Learned estimates of DFT results for known or invented materials

| Crystal | Symmetry | Case | Method | Remark | Result |
|---|---|---|---|---|---|
| Ba₂AlZn₂Cu₂F₁₇(010) slab | P1 | from the bulk band edges | ML-HSE | - | ionization energy 9.87 eV |
| Cr₂ZnSnN | I4/mcm | - | ML-r²SCAN | - | predicted band gap 0.00 eV |
| Ti9Ru15Ge8 | P2/m | - | ML-r²SCAN | - | bulk modulus K 239 GPa |
| Ga₂Mg₂O₅/GaN | - | - | ML-r2SCAN with hybrid band edges | a learned potential made the glass; this method failed a lab check | CBO (barrier for electrons) 0.61 eV |
| Fe (110) coating on α-silicon nitride-structured Si₃N₄ (101̄0) | - | - | ML-r2SCAN+rVV10 with HSE06 band edges | - | n-type barrier height 3.71 eV |
| stack with a mixed oxide of barium (75%) and lutetium (25%) between amorphous SiO₂ and amorphous HfO₂ | - | - | ML-r²SCAN | a learned potential made the glass; this method failed a lab check; the HfO2 is largely crystalline | change in threshold voltage -1.128 V |
| YbBiO4 | P2/c | Sn on Bi's site | ML-DD-RSH-CAM | further charges may be stable | transition level ε(0/-) measured from the VBM 1.66 eV |
| Gd₂In₂Ag₂SeS₆ | C2/c | - | ML-r²SCAN | - | hole effective mass 0.92 m₀ |